Neural-network predictions for real and hypothetical materials.

[ML-r2SCAN meta-GGA] ScHf3Sn2 in P63/mmc: elastic constant C44 = 43.5 GPa
[ML-r2SCAN meta-GGA] Zr4VN5 in C2/m: elastic constant C44 = 166.7 GPa
[ML-r2SCAN+rVV10] H4GeBiTe2 in P2/m: elastic constant C44 = 13.3 GPa
[ML-r2SCAN meta-GGA] Ba₄CaZn in P4/mmm: elastic constant C44 = 7.4 GPa
[ML-r2SCAN meta-GGA] Cs₄O₄S₃ in Amm2: elastic constant C44 = 6.5 GPa
[ML-r2SCAN meta-GGA] MgPd₄PtSb in P4/mmm: elastic constant C44 = 74.2 GPa
[ML-r2SCAN meta-GGA] Ba2Y2CuReO8 in P-1: elastic constant C44 = 60.7 GPa
[ML-r2SCAN meta-GGA] Hf₂TiC₂ in C2/m: elastic constant C44 = 124.4 GPa
[ML-r2SCAN meta-GGA] La₂AgAu₂ in Immm: elastic constant C44 = 11.5 GPa
[ML-r2SCAN meta-GGA] PdAgCdAl in P4mm: elastic constant C44 = 61.0 GPa
[ML-r2SCAN+rVV10] LaCuSnSe3 in Cmcm: elastic constant C44 = 8.9 GPa
[ML-r2SCAN meta-GGA] Y4Sb2TeSe in P-31m: elastic constant C44 = 62.9 GPa